According to ML-r2SCAN+rVV10, Zn2V2O7(110) [C2/m]/YPO4(100) [I4_1/amd], lattice match 2 has an interface dipole of -0.16 eV.
At the ML-r²SCAN level, Ta5Ru4Cu in P4/mmm shows a Poisson ratio of 0.349.
At the ML-r²SCAN level, monoclinic intermetallic CaMgZn in No. 12 shows an elastic constant (C66) of 26.2 GPa.
At the ML-r²SCAN level, monoclinic thallium telluride (Tl2Te3) in No. 9 shows a net magnetic moment of 0.000 μB per atom.